Approximate values from a learned model for known or invented materials (not simulated directly)

At the ML-r²SCAN level, Zr3ZnIr3Pd3Pt8 (No. 25) shows an elastic stiffness C44 of 107.8 GPa.

According to ML-r²SCAN, Al2Ge2Bi2PbS11 (No. 198) has an elastic stiffness C44 of 17.8 GPa.

According to ML-r²SCAN, Zr5Sn2Sb (No. 140) has an elastic stiffness C44 of 56.4 GPa.

At the ML-r²SCAN level, Mn2Pd9Ga (P4/mmm) shows an elastic stiffness C44 of 80.5 GPa.

At the ML-r2SCAN+U level, La4MgTi3O12 (P-1) shows an elastic stiffness C44 of 84.4 GPa.

According to ML-r²SCAN, TaCoTeRu (Cmme) has an elastic stiffness C44 of 26.9 GPa.

At the ML-r²SCAN level, Sr3PdY10O20 (No. 2) shows an elastic stiffness C44 of 62.7 GPa.

At the ML-r2SCAN+rVV10 level, Y16TeSe4S7 (No. 166) shows an elastic stiffness C44 of 53.5 GPa.

At the ML-r2SCAN+rVV10 level, RbCuCl3 (No. 14) shows an elastic stiffness C44 of 10.6 GPa.

According to ML-r²SCAN, Au2CuBi (No. 194) has an elastic stiffness C44 of 17.8 GPa.

At the ML-r²SCAN level, AgCo4Ga5 (No. 123) shows an elastic stiffness C44 of 74.2 GPa.

According to ML-r2SCAN+rVV10, Ca6IrPd3 (No. 36) has an elastic stiffness C44 of 17.7 GPa.